Estimates for ideal, clean interfaces

Within surrogate r2SCAN+rVV10, Pm-3m SrMg(100) on I4mm Pb2ZrTiO6(100) [perovskite (110)] (remark: this method failed a lab check: work of separation) is found to have a work of separation of 2.29 J/m².
Within surrogate r2SCAN+rVV10, cubic ZrC(100) on top of B2 TbMg(110) is found to have a work of separation of 2.08 J/m².
Within surrogate r2SCAN+rVV10, P63/mcm Zr5Ge3(10-10) on Pnma YScO3(001) (remark: this method failed a lab check: work of separation) is found to have a work of separation of 2.67 J/m².
Within surrogate r2SCAN+rVV10, rhombohedral LiPb(11-20) on top of C49 ZrSi2(001) is found to have a work of separation of 1.32 J/m².
δ-Ni2Si(001) on top of cubic BN(100) was studied in surrogate r2SCAN+rVV10 (remark: this method failed a lab check: work of separation), where its work of separation equals 3.28 J/m².
orthorhombic Pt2Ge3(100) on top of tetragonal V8N(100) was studied in surrogate r2SCAN+rVV10, where its work of separation equals 4.06 J/m².